Learned estimates of DFT results for real and hypothetical materials (not calculations):

Crystal	Functional	Remark	Ideal work of separation (W_sep) [J/m^2]
rhombohedral B6As(01-12) with a tetragonal Ti5Se4(110) overlayer	ML-r²SCAN+rVV10	this method failed a lab check	1.64
rhombohedral RbTmO2(0001) with a cubic BaSe(100) overlayer	ML-r²SCAN+rVV10	this method failed a lab check	0.17
Cmcm ZrSi2(001) on I4/mcm W5Si3(101)	ML-r²SCAN+rVV10	this method failed a lab check	3.63
I4/mmm VNi3(112) on F-43m AlSb(110)	ML-r²SCAN+rVV10	this method failed a lab check	2.48
fcc Au(111) with a rhombohedral GeTe(11-20) overlayer, coincidence cell 2	ML-r²SCAN+rVV10	this method failed a lab check	1.21
cubic CoCr2O4(110) with a cubic CoGa(110) overlayer	ML-r²SCAN+rVV10	this method failed a lab check	1.62
half-Heusler LiAlSi(100) with a pyrite-type PdSb2(110) overlayer	ML-r²SCAN+rVV10	this method failed a lab check	1.76
Fm-3m Mg2Si(110) on I-42d MgGeP2(001)	ML-r²SCAN+rVV10	this method failed a lab check	1.51
P-6m2 WN(0001) on R-3c Al6Ge5(10-11)	ML-r²SCAN+rVV10	this method failed a lab check	4.32
cubic GaAs(100) with a bcc Li(110) overlayer	ML-r²SCAN+rVV10	this method failed a lab check	2.01
R-3m RbLaO2(10-14) on Fm-3m Li3Sb(111)	ML-r²SCAN+rVV10	this method failed a lab check	0.99
R-3 MgPSe3(0001) on P63/mmc VP(10-10)	ML-r²SCAN+rVV10	this method failed a lab check	0.33
wurtz-stannite Cu2ZnSiS4(010) with a monoclinic TaSe3(10-2) overlayer	ML-r²SCAN+rVV10	this method failed a lab check	0.28
tetragonal ZrAl3(001) with a tetragonal Cs2HgO2(110) overlayer	ML-r²SCAN+rVV10	this method failed a lab check	1.93
cubic FeRh(100) with a fluorite-type HgF2(100) overlayer, coincidence cell 3	ML-r²SCAN+rVV10	this method failed a lab check	3.34
cubic YP(100) with a zinc-blende ZnTe(110) overlayer	ML-r²SCAN+rVV10	this method failed a lab check	0.52
cubic Y2O3(110) with a cubic Sc4C3(110) overlayer	ML-r²SCAN+rVV10	this method failed a lab check	2.29
trigonal Te(10-10) with a monoclinic Gd3BiO3(100) overlayer	ML-r²SCAN+rVV10	this method failed a lab check	1.16
orthorhombic Cu3Sn(100) with a B2 HoMg(100) overlayer	ML-r²SCAN+rVV10	this method failed a lab check	2.68
P63/mmc Ti(0001) on P63/mmc WSe2(0001)	ML-r²SCAN+rVV10	this method failed a lab check	1.52
orthorhombic Na2PtO2(001) with a β′-NbRu(111) overlayer	ML-r²SCAN+rVV10	this method failed a lab check	1.86
P4/mmm PdHg(101) on 4H SiC(11-20)	ML-r²SCAN+rVV10	this method failed a lab check	2.10
trigonal Ti6O(0001) with a tetragonal ZrH2(101) overlayer	ML-r²SCAN+rVV10	this method failed a lab check	3.35
cubic InP(110) with a 4H-CdBr2(0001) [4H polytype] overlayer	ML-r²SCAN+rVV10	this method failed a lab check	0.19